Estimated by a model fitted to DFT

Compound & Method & Work of separation [J/m^2] \\
\hline
orthorhombic Hf$_3$AlN(001) deposited on tetragonal NbP(001) & ML-estimated r²SCAN+rVV10 & 3.6 \\
trigonal SnS$_2$(0001) deposited on rhombohedral SrCN$_2$(11$\bar{2}$0) & ML-estimated r²SCAN+rVV10 & 0.4 \\
orthorhombic CaTi$_2$O$_4$(001) deposited on TaN(10$\bar{1}$0) (P$\bar{6}$2m) & ML-estimated r²SCAN+rVV10 & 3.1 \\
tetragonal Cu$_2$CdSnS$_4$(001) deposited on monoclinic Ba$_2$ZnO$_3$(001) & ML-estimated r²SCAN+rVV10 & 0.7 \\